| crystal | symmetry | functional | result |
|---|---|---|---|
| Ba8Bi15VO48 | P312 | ML-HSE06 | high-frequency dielectric constant ε_∞ 3.81 |
| Cs2Gd2TeS3 | P3m1 | ML-HSE06 | high-frequency dielectric constant ε_∞ 5.06 |
| Ba2ZnTeO6 | R-3m | ML-r2SCAN | r2SCAN electronic dielectric constant 3.94 |
| YAc3Be4O10 | P1 | ML-r2SCAN | high-frequency dielectric constant ε_∞ 3.96 |
| Sc2Te2O7 | C2/m | ML-HSE06 | high-frequency dielectric constant ε_∞ 4.02 |
| ZnGa2TeS3 | P1 | ML-r²SCAN and r²SCAN+rVV10 | high-frequency dielectric constant ε_∞ 6.38 |
| Fr2Cs4Zn3I12 | P21/m | ML-HSE06 | high-frequency dielectric constant ε_∞ 3.28 |
| C14H18N2O5Zn | P21/m | ML-HSE06 | high-frequency dielectric constant ε_∞ 2.72 |
| Sc6SeO12 | R-3 | ML-HSE06 | high-frequency dielectric constant ε_∞ 4.13 |
| BCoSeO6 | P312 | ML-r²SCAN+U | high-frequency dielectric constant ε_∞ 5.22 |
| BaSr2Hf2O7 | I4/mmm | ML-HSE06 | high-frequency dielectric constant ε_∞ 3.80 |
| TlFe(SO4)2 | R-3 | ML-HSE06 | high-frequency dielectric constant ε_∞ 3.23 |
| LaAg2BiO2Se2 | P4mm | ML-HSE06 | high-frequency dielectric constant ε_∞ 8.3 |
| CaIn2Te4 | Immm | ML-HSE06 | high-frequency dielectric constant ε_∞ 7.86 |
| WTeO6 | P-1 | ML-r²SCAN+U | high-frequency dielectric constant ε_∞ 5.15 |
| HgBe2AlS4 | I-42m | ML-r2SCAN | r2SCAN electronic dielectric constant 6.02 |
| RbScYSbO6 | C2 | ML-r²SCAN0 | high-frequency dielectric constant ε_∞ 2.92 |
| CdInFeGeN4 | Pc | ML-r²SCANh | high-frequency dielectric constant ε_∞ 6.69 |
| Rb8Pb3SnCl16 | P21/m | ML-r2SCAN | r2SCAN electronic dielectric constant 2.93 |
| Ca2BiTaO6 | R-3 | ML-r2SCAN | r2SCAN electronic dielectric constant 4.89 |
| Ba2BiFeS5 | Pnma | ML-r2SCAN | high-frequency dielectric constant ε_∞ 6.36 |
| CaAs2O6 | P-31m | ML-HSE06 | high-frequency dielectric constant ε_∞ 3.23 |
| Nb2Cu4Ag2Se7S | Pc | ML-r2SCAN | r2SCAN electronic dielectric constant 6.72 |
| PaTa2SbPb2O11 | P-1 | ML-HSE06 | high-frequency dielectric constant ε_∞ 5.02 |
| K2Rh2NpS6 | C2/m | ML-r²SCAN+rVV10 and PBEsol+U | high-frequency dielectric constant ε_∞ 8.2 |
| Ba3CuTa2O9 | P-3m1 | ML-r²SCAN+U and HSE06 | high-frequency dielectric constant ε_∞ 4.46 |
| Li3Sr2TaN4 | C2/c | ML-r2SCAN | high-frequency dielectric constant ε_∞ 4.95 |
| Li3ThZrTl2CrS8 | Imm2 | ML-HSEsol | high-frequency dielectric constant ε_∞ 6.59 |
| Mg3AsN | Pm-3m | ML-r2SCAN | r2SCAN electronic dielectric constant 8.6 |
| BaSrCa2Sb2O | I4mm | ML-r²SCAN and r²SCAN+rVV10 | high-frequency dielectric constant ε_∞ 7.59 |
| Fr2VCl6 | I4/mmm | ML-r²SCAN+U+rVV10 and HSE06 | high-frequency dielectric constant ε_∞ 3.24 |
| Sr2FeO3F | P4/nmm | ML-HSE06 | high-frequency dielectric constant ε_∞ 3.67 |